# Properties predicted by machine learning for possibly hypothetical materials

crystal; space group; method; formation energy per atom [eV/atom]
Cs2Ni3USe6; Fmmm; ML-r²SCAN+rVV10; -0.99
Hf2Ag3In2; C2/m; ML-r2SCAN; -0.06
Hf5ScAl2Fe4Au14; I-4; ML-r2SCAN; -0.40
UO2(SO4); C2/m; ML-r²SCAN+rVV10; -2.34
Zr3Ti3Nb2As4C4; Pmmn; ML-r²SCAN+rVV10; -1.02
K2ZrO2(O2); Pbcn; ML-r2SCAN; -2.31
C16H12CoO6; I4/mmm; ML-r²SCAN+U; -0.36
Er2Sr6CuZn; Fm-3m; ML-r2SCAN; 0.05
Mg2ZrNb2O9; R-3c; ML-HSE06; -2.92
MgPd2Au; I4/mmm; ML-r2SCAN; -0.54
ErVCrGaC2; P1; ML-r2SCAN; -0.48
Cu4MgGa2Al2O4(AsO4)4; P1; ML-r2SCAN; -1.68
RaNa2SiO4; I222; ML-r²SCAN+rVV10; -2.71
TlAgZrF6; P312; ML-r2SCAN; -2.94
PtC11O12; R32; ML-r2SCAN; -0.62
Ba5In3Ga2Sn; P-6m2; ML-r2SCAN; -0.61
Ta8VGa2; C2/m; ML-r2SCAN; -0.09
HfNi12Al3; P4/mmm; ML-r2SCAN; -0.43
Ca2Pd5P2; P4/mmm; ML-r2SCAN; -0.85
F3Zn4; Immm; ML-r2SCAN; -1.50
MgRhIr2; Fm-3m; ML-r2SCAN; -0.16
Sr3PbO4; Pm-3m; ML-r2SCAN; -2.56
SrGa24Re2Au7N35; P1; ML-r2SCAN; -0.25
Sc6RuN2; Pmmm; ML-PBEsol; -1.05